Machine-learning estimates, not calculations

At the ML-estimated HSE06 level, an In_Sn-Si_Sn pair in romarchite (stannous oxide) shows a binding energy of the complex ((In_Sn-Si_Sn)⁻ formed from In_Sn⁻ + Si_Sn⁰, positive = bound) of 0.07 eV.
At the ML-estimated HSE06 level, Sb on Sn's site next to Si on Sn's site in rutile SnO2 (space group P42/mnm) shows a binding energy of the complex (EF = Ev + Eg/2, positive = bound) of 0.11 eV.
According to ML-HSE06, a C_N-Ti_Ga pair in wurtzite gallium(III) nitride has a binding energy of the complex ((C_N-Ti_Ga)⁰ formed from C_N⁻ + Ti_Ga⁺, positive = bound) of 0.75 eV.
At the ML-predicted HSE06 level, a Si_Ge-Beᵢ pair in alpha-germanium shows a binding energy of the complex (n-type limit, EF = Ec, positive = bound) of 0.26 eV.
At the surrogate HSE06 level, a Hf_Si-P_Si pair in beta-silicon nitride shows a binding energy of the complex (neutral defects, positive = bound) of 0.95 eV.
According to surrogate r²SCAN, Ta diffusing interstitially in orthorhombic yttrium trifluoride (q=+3) has a migration barrier of 1.91 eV.
According to surrogate r²SCAN, Ca migration by the interstitial mechanism in GeO2 (space group P42/mnm) (rutile, charge +2) has a migration barrier of 0.66 eV.
According to ML-HSE06, a Re_Mo-Fᵢ pair in molybdenite (molybdenum disulphide) (space group P6₃/mmc, No. 194) has a binding energy of the complex ((Re_Mo-Fᵢ)⁻ formed from Re_Mo⁰ + Fᵢ⁻, positive = bound) of -0.02 eV.
At the estimated HSE06 level, Mn on Ga's site next to Si on As's site in zinc-blende GaAs (space group F-43m) shows a binding energy of the complex ((Mn_Ga-Si_As)⁻ formed from Mn_Ga⁰ + Si_As⁻, positive = bound) of 0.17 eV.
At the estimated HSE06 level, a Hᵢ-Naᵢ pair in alpha-quartz silicon dioxide shows a binding energy of the complex (EF = Ev + Eg/2, positive = bound) of -0.71 eV.
According to ML-estimated r²SCAN, Pt migration by the interstitial mechanism in InGaZnO4 (space group P2/m) (ordered crystalline, charge 0) has a migration barrier of 1.25 eV.
At the ML-HSE06 level, an Y_Ti-Feᵢ pair in anatase titania (space group I4₁/amd, No. 141) shows a binding energy of the complex ((Y_Ti-Feᵢ)³⁺ formed from Y_Ti⁰ + Feᵢ³⁺, positive = bound) of 0.19 eV.